MgSe$_{0.3125}$S$_{0.6875}$/In$_{0.625}$Ga$_{0.375}$As$_{0.625}$P$_{0.375}$ heterojunction on a (001) Si substrate
functional: ML-HSE06+SOC
remark: this method failed a lab check
conduction band offset E$_c$(second layer) − E$_c$(first layer): -0.63 eV

β-Al$_{1.25}$In$_{0.25}$Ga$_{0.5}$O$_3$/β-Ga$_{1.5}$Al$_{0.5}$O$_3$ heterojunction on a ($\bar{2}$01) β-Al$_{0.75}$Ga$_{1.25}$O$_3$ substrate
functional: an ML model of a dielectric-dependent hybrid+SOC
remark: this method failed a lab check
valence band offset E$_v$(first layer) − E$_v$(second layer): -0.02 eV

cubic GeSi$_7$ [#215], Ga on the Ge site
functional: ML-hybrid DFT (HSE06)
remark: further charges may be stable
(0/-1) defect level above the top of the valence band: 0.04 eV

(001) monoclinic V$_5$Ru$_6$Si surface [#10]
functional: ML-BEEF-vdW, on RPBE's structures
CO adsorption energy (BEEF-vdW): -1.65 eV

orthorhombic Cs$_2$NaGdHF$_5$ [#38]
functional: ML-DFT (r2SCAN)
bulk modulus B$_0$: 36.0 GPa

orthorhombic lead chromate
functional: ML-r2SCANh
remark: without LO-TO splitting
highest phonon wavenumber at q = 0 (without LO–TO splitting): 973 cm⁻¹

Mg3Ti4N7 [R3]
functional: ML-DFT (r2SCAN)
bulk modulus B$_0$: 231 GPa

Y2NiMn3 [Pmm2]
functional: ML-DFT (r2SCAN)
plasma frequency ω$_p$: 2.53 eV

bilayer CdPTe$_3$
functional: ML-r2SCAN+rVV10
remark: this method failed a lab check
work of adhesion (W$_{ad}$): 0.271 J m⁻²

tetragonal Co$_3$AgCu$_4$ [#123], Ag–Co exchange defect, charge: 0
functional: ML-DFT (r2SCAN)
ΔE for site exchange of a nearby atom pair: -0.09 eV

Be4B2Te3S5 [P1]
functional: ML-G0W0 with spin-orbit coupling
estimated band-gap energy: 2.07 eV

orthorhombic SrLaAlTaO$_5$N [#44], F on the O site
functional: ML-r2SCAN with HSE06 band edges
remark: further charges may be stable
(+1/0) defect level above the top of the valence band: 3.53 eV